Estimated by a model fitted to DFT

crystal	space group	system	theory	result
GaP	F-43m	vacancy-mediated zirconium diffusion, zinc-blende, on Ga's site, paired with a vacancy of Ga, charge -2	estimated r2SCAN	hopping barrier for long-range diffusion 2.14 eV
SiC	F-43m	vacancy-mediated W diffusion, 3C, on C's site, paired with a vacancy of C, charge -2	surrogate r2SCAN	migration barrier 4.26 eV
zinc-blende CdTe	-	C interstitial [0]	surrogate r2SCAN	migration barrier 0.7 eV
Ge	-	+2 state of Ta interstitial, diamond-cubic	ML-predicted HSE06	migration energy 1.61 eV
Ga2O3	-	-1 state of P substituting O and migrating via a O vacancy, β-phase	estimated HSE06	migration barrier 3.87 eV
SiO2	-	B atom at an interstitial site in charge state +1, α-quartz	estimated HSE06	activation energy for migration 1.69 eV
GaN	P63mc	mobile interstitial Cr in the +1 charge state, wurtzite	ML-estimated r2SCAN	migration enthalpy 1.42 eV
hcp Co	-	P_Co + V_Co complex	ML-estimated r2SCAN	migration barrier 0.83 eV